{"compound": "monoclinic Sn2GeF6", "space_group": "P21", "system": "temperature: 300 K", "method": "ML-r²SCAN", "phonon thermal conductivity of the isotopically pure crystal [W m⁻¹ K⁻¹]": 0.6}
{"compound": "PtIn2 on top of ZnO(0001)", "method": "ML-r²SCAN", "areal energy density of the interface [J m⁻²]": 1.2}
{"compound": "LaSe(100) [Fm-3m]/Bi12GeO20(110) [I23]", "method": "ML-r²SCAN+rVV10 with HSE06 band edges", "remark": "this method failed a lab check", "Schottky barrier Φn [eV]": 0.3}
{"compound": "hexagonal Bi2AlY6 (11-21) surface", "space_group": "P-62m", "method": "ML-r²SCAN+rVV10", "WF [eV]": 3.4}
{"compound": "tetragonal ZrLi2Si9N14", "space_group": "P4322", "method": "ML-r²SCAN", "static dielectric constant ε0": 11}
{"compound": "hexagonal AlNiLa", "space_group": "P-62m", "method": "ML-r²SCAN", "estimated electronic band gap [eV]": 0.0}
{"compound": "NaPrS2", "space_group": "P4/mmm", "system": "(111) surface, from the bulk band edges", "method": "ML-HSE06", "remark": "4f levels left out", "ionisation energy [eV]": 5.4}
{"compound": "Al3Sc(111)/baddeleyite-structured ZrO2(001)", "method": "ML-r²SCAN+rVV10 with HSE06 band edges", "Schottky barrier Φn [eV]": 0.9}
{"compound": "arsenic-antimony-sulfur glass (18 at.% As, 12 at.% Sb and 70 at.% S)", "method": "an ML model of a learned potential", "ρ [g cm⁻³]": 3.1}
{"compound": "Si26.8Ta6.7O59.2N7.3 glass", "method": "ML-r²SCAN", "remark": "a learned potential made the glass", "ΔEf [eV/atom]": -2.7}
{"compound": "amorphous Ti64Hf36 oxide", "method": "ML-r²SCAN+rVV10", "remark": "a learned potential made the glass", "energy of formation [eV/atom]": -3.5}
{"compound": "triclinic La4Si3TeSe2N6", "space_group": "P1", "method": "ML-r²SCAN+rVV10", "isotope-pure κph at T = 300 K, averaged over directions (BTE, r2SCAN) [W m⁻¹ K⁻¹]": 3.1}
{"compound": "triclinic Pt3Nb2Se6S2", "space_group": "P-1", "system": "Pt interstitial", "method": "ML-HSE06", "remark": "further charges may be stable", "donor level (0/+1) above Ev [eV]": 0.5}
{"compound": "two-layer LiAuCl4", "method": "ML-r²SCAN+rVV10", "remark": "this method failed a lab check", "work of separation [J m⁻²]": 0.21}
{"compound": "cubic SnNiP (100) surface", "space_group": "P213", "method": "ML-RPBE", "Ead of Cl using RPBE [eV]": -0.5}
{"compound": "Ca3MgBr8", "space_group": "R-3m", "method": "ML-r²SCAN+rVV10", "CBM effective mass [mₑ]": 0.6}